Crystal	Symmetry	Case	Functional	Result
Sn3Ga	#139	-	ML-r2SCAN	stiffness matrix element C12 45 GPa
NaInSe2(10-14) deposited on ZnAl2S4(110)	-	-	ML-r2SCAN+rVV10 with HSE06 band edges	CBO (film relative to the substrate) -0.7 eV
Zr4BS5	C2/m	-	ML-r2SCAN	ρ × λ (worst axis) 109 ×10⁻¹⁶ Ω m²
NaKPuBr6	P-31c	-	ML-r2SCAN+rVV10	splitting between the top valence band and the next same-spin band 0.00 eV
Rh8Al7Zr16Y	#144	-	ML-r2SCAN	maximum Drude plasma frequency 2.0 eV
film of Na(110) on fluorite-type ThO2(110)	-	-	ML-r2SCAN+rVV10	vertical distance across the interface 2.5 Å
TaO2(110)/ε-GaSe(0001)	-	-	ML-r2SCAN+rVV10	interface dipole (ID) -0.1 eV
Cu3Ta2Sr6SbO18	#139	-	ML-HSE06	predicted lowest direct bandgap including spin-orbit interaction 1.6 eV
V5MgO8	#119	at T = 300 K	ML-r2SCAN+U	coherence contribution to lattice thermal conductivity in percent 2
NbTaNa4IN7	#161	-	ML-r2SCAN shifted to the HSE06 gap + SOC	birefringence value (Δn) at λ = 589 nm 0.6
AlAuZr6	#123	-	ML-r2SCAN	mean imaginary part of the interband dielectric function from 800 to 2500 nm 54
film of Co(0001) on scheelite-type HfGeO4(001)	-	-	ML-r2SCAN+rVV10	vertical distance across the interface 1.6 Å